Estimates from a network trained on simulations for real and hypothetical materials (not first-principles results).

We ran ML-r2SCAN+rVV10 on the (211) surface of Sc-Rh compound ScRh3 (space group Pm-3m, cubic) and found that its surface energy is 2.55 J/m^2.
We ran ML-r2SCAN+rVV10 on amorphous Nb90La10 oxide (remark: a learned potential made the glass) and found that its Young's modulus is 66 GPa.
We ran ML-DFT-r2SCAN on Ca4Ti4GeSi3O20 (space group P1, triclinic) and found that its hole eff. mass is 5.6 m_e.
When lithium replacing magnesium in magnesium mercury cadmium telluride MgHg2CdTe4 (space group I-42m, tetragonal) is calculated with ML-r2SCAN+rVV10 with HSE06 band edges (remark: further charges may be stable), the (-1/0) acceptor level above the valence band is 0.01 eV.